Machine-learning estimates, not calculations

| Formula | Symmetry | System | Theory | Result |
|---|---|---|---|---|
| 2H-MoS2 | P63/mmc | C on Mo's site next to interstitial vanadium (V, which isn't a vacancy) | ML-predicted HSE06 | binding energy Eb (positive if bound) for (C_Mo–vanadium_i) (q = 0) formed from C_Mo (q = -1) + vanadium_i (q = +1) 2.47 eV |
| wurtzite GaN | P63mc | As on N's site next to interstitial vanadium (V, which isn't a vacancy) | surrogate HSE06 | binding energy Eb (positive if bound) for neutral pair from neutral constituents 0.45 eV |
| zircon-type HfSiO4 | - | interstitial copper atom neighboring a silicon vacancy | ML-predicted HSE06 | binding energy Eb (positive if bound) for (V_Si–Cu_i) (q = +2) formed from V_Si (q = 0) + Cu_i (q = +2) 2.52 eV |
| monoclinic HfO2 | - | hafnium-site sodium neighboring hafnium-site silver | estimated HSE06 | binding energy Eb (positive if bound) for Fermi level at the conduction band minimum -1.49 eV |
| ordered Hf0.5Zr0.5O2 | Pc, No. 7 | hafnium-site strontium neighboring hafnium-site sodium, ordered alloy | surrogate HSE06 | binding energy Eb (positive if bound) for neutral pair from neutral constituents 1.08 eV |
| C | Fd-3m | interstitial Be next to interstitial Cl | ML-estimated HSE06 | binding energy Eb (positive if bound) for (Be_i–Cl_i) (q = +1) formed from Be_i (q = +1) + Cl_i (q = 0) 1.95 eV |
| α-Al2O3 | R-3c | Be on Al's site next to a vacancy of Al | ML-HSE06 | binding energy Eb (positive if bound) for (Be_Al–V_Al) (q = -1) formed from Be_Al (q = -1) + V_Al (q = 0) 0.74 eV |
| zinc-blende GaAs | F-43m, No. 216 | interstitial carbon atom neighboring arsenic-site selenium | ML-estimated HSE06 | binding energy Eb (positive if bound) for (Se_As–C_i) (q = -1) formed from Se_As (q = +1) + C_i (q = -1) + e⁻ 0.78 eV |
| 4H-SiC | - | interstitial sodium atom neighboring carbon-site gallium | ML-estimated HSE06 | binding energy Eb (positive if bound) for (Ga_C–Na_i) (q = 0) formed from Ga_C (q = -1) + Na_i (q = +1) 0.83 eV |
| wurtzite ZnO | - | interstitial chlorine atom neighboring zinc-site lithium | ML-estimated HSE06 | binding energy Eb (positive if bound) for neutral pair from neutral constituents 3.54 eV |
| alpha-quartz SiO2 | P3221 | Ag on Si's site next to Y on Si's site | surrogate HSE06 | binding energy Eb (positive if bound) for (Ag_Si–Y_Si) (q = -2) formed from Ag_Si (q = -1) + Y_Si (q = -1) 0.66 eV |
| periclase (MgO) | - | magnesium vacancy neighboring magnesium-site germanium | surrogate HSE06 | binding energy Eb (positive if bound) for (Ge_Mg–V_Mg) (q = -2) formed from Ge_Mg (q = 0) + V_Mg (q = -2) 0.34 eV |
| diamond-cubic Ge | Fd-3m | Be on Ge's site next to O on Ge's site | surrogate HSE06 | binding energy Eb (positive if bound) for Fermi level at the conduction band minimum 0.62 eV |
| beta-Ga2O3 | C2/m | As on O's site next to Sn on Ga's site | estimated HSE06 | binding energy Eb (positive if bound) for (As_O–Sn_Ga) (q = +6) formed from As_O (q = +5) + Sn_Ga (q = +1) -1.74 eV |
| InGaZnO4 | P2/m, No. 10 | gallium-site yttrium neighboring zinc-site tungsten, ordered alloy | ML-predicted HSE06 | binding energy Eb (positive if bound) for (W_Zn–Y_Ga) (q = +1) formed from W_Zn (q = +1) + Y_Ga (q = 0) 0.1 eV |
| diamond cubic Si | - | interstitial carbon atom neighboring hydrogen at a substitutional site | ML-estimated HSE06 | binding energy Eb (positive if bound) for (H_Si–C_i) (q = +1) formed from H_Si (q = -1) + C_i (q = +1) + h⁺ 2.93 eV |
| h-BN | P63/mmc, No. 194 | nitrogen-site oxygen neighboring boron-site lithium | surrogate HSE06 | binding energy Eb (positive if bound) for (Li_B–O_N) (q = 0) formed from Li_B (q = -1) + O_N (q = +1) 3.56 eV |
| zinc-blende ZnS | - | zinc-site calcium neighboring sulfur-site arsenic | estimated HSE06 | binding energy Eb (positive if bound) for neutral pair from neutral constituents 0.11 eV |
| rutile SnO2 | - | tin-site tantalum neighboring tin-site molybdenum | ML-estimated HSE06 | binding energy Eb (positive if bound) for neutral pair from neutral constituents 0.21 eV |
| baddeleyite (ZrO2) | - | oxygen-site silicon neighboring oxygen-site nitrogen | estimated HSE06 | binding energy Eb (positive if bound) for (N_O–Si_O) (q = +3) formed from N_O (q = -1) + Si_O (q = +4) 2.61 eV |